* FrK₂H₃ (No. 164): ML-r2SCAN meta-GGA r2SCAN gap without SOC 2.8 eV